According to ML-r²SCAN, ZnMg2La8 (C2/m) has an imaginary part of the interband dielectric function at 0.75 eV of 65.
At the ML-r2SCAN+rVV10 level, Tl3NaSe4 (P2/c) shows a lightness in the CIE L*a*b* color space of 63.8.
At the ML-r²SCAN level, CuGe4As6O24 (P-1) shows a Poisson ratio of 0.246.
According to ML-r²SCAN, BaTiPd4 (P-3) has a Fermi velocity vF (rms) of 2.97 ×10⁵ m/s.
According to ML-r2SCAN with HSE06 band edges, the point defect N_O in zinc rhodate spinel (in the growth that favours it most) (remark: further charges may be stable) has a defect formation energy at the valence band maximum (q = 0) of 2.27 eV.
According to ML-r²SCAN, Zn3Cu4Ta (P4/mmm) has a reflectivity at the dip wavelength of 41.3 %.
At the ML-r²SCAN level, the neutral point defect V_Rh in Rh8Ba3Ge3 (Pnnm) (Rh-rich) shows a defect formation energy (no ionic relaxation) of 0.89 eV.
According to ML-r2SCAN+rVV10 with HSE06 band edges, MgS (100) on LuNiSb (110) has a CBM of MgS relative to LuNiSb of 0.65 eV.
At the ML-r²SCAN level, Na6Li4P5Pt9Rh6 (R-3m) shows a Drude plasma energy (maximum over directions) of 3.72 eV.
According to ML-r²SCAN, Y2Zr2Ge2N (I4/mmm) has a B of 109 GPa.
At the ML-r2SCAN+rVV10 level, a RbNdS2 (10-14)/CuInS2 (101) junction shows a shortest interatomic distance across the interface of 2.35 Å.
According to ML-r2SCAN with HSE06 band edges, the point defect La_Bi in BiLaO3 (Pnma) (in the growth that favours it most) (remark: further charges may be stable) has a defect formation energy at the valence band maximum (q = +1) of 0.00 eV.